## CaCrF5 in P2_1/c, neutral vacant Ca site (Va_Ca), in the calcium-rich limit
ML-r²SCAN+U results
formation energy: 11.36 eV

## F6Ga2Si in Fm-3m
ML-r²SCAN results
electronic contribution to the dielectric constant from r2SCAN: 2.65

## N6NdTa3 in P2_1/m
ML-HSEsol results
formation energy per atom: -1.29 eV per atom

## Ti3Ir/a-ZrO2 interface, with 4.5 interfacial O atoms per nm²
ML-r²SCAN results
remark: a learned potential made the glass
rigid work of separation: 4.26 J/m^2